Estimates for ideal, clean interfaces

{"formula": "P6₃mc GaN(112̄0) on top of Cmce Bi₂TeO₆(010)", "xc": "ML-predicted r²SCAN+rVV10", "W_sep [J/m2]": 2.68}
{"formula": "P3̄m1 ZrTe₂(0001) on top of Fm3̄m Pt(110)", "xc": "ML-predicted r²SCAN+rVV10", "W_sep [J/m2]": 1.64}
{"formula": "I4₁md TaAs(103) on top of I4/mmm BaO₂(110)", "xc": "ML-predicted r²SCAN+rVV10", "remark": "this method failed a lab check: work of separation", "W_sep [J/m2]": 0.46}
{"formula": "R3̄c GaF₃(101̄4) on top of I4̄2d CuInTe₂(110)", "xc": "ML-predicted r²SCAN+rVV10", "W_sep [J/m2]": 0.6}
{"formula": "Im3̄m W(111) on top of P6̄m2 TaN(101̄1)", "xc": "ML-predicted r²SCAN+rVV10", "W_sep [J/m2]": 5.38}
{"formula": "Fm3̄m NaH(100) on top of Pm3̄m CsHgF₃(100)", "xc": "ML-predicted r²SCAN+rVV10", "W_sep [J/m2]": 1.37}
{"formula": "P4/mbm Nb₃B₂(110) on top of P3̄m1 Ag₂F(011̄1)", "xc": "ML-predicted r²SCAN+rVV10", "W_sep [J/m2]": 3.13}
{"formula": "I4₁22 CdAs₂(100) on top of P3̄m1 Ac₂O₃(0001)", "xc": "ML-predicted r²SCAN+rVV10", "W_sep [J/m2]": 0.75}